ML estimates for known or invented materials (not calculations).

With ML-r2SCAN, we obtain for a (100) slab of CuAlS2 (space group P2_1/c, no. 14) an ionization energy of 5.43 eV.
With ML-r2SCAN, we obtain for a (100) slab of MgSc2GeN4 (space group I4/mmm, no. 139) an ionization energy of 4.08 eV.
Calculations on the (0001) surface of Ba5V4O15 (space group P-3c1) with ML-r2SCAN yield an ionization energy of 4.92 eV.
With ML-r2SCAN+U+rVV10, we obtain for a (111) slab of Ra2NbMoO6 (space group Fm-3m, no. 225) an ionization energy of 3.24 eV.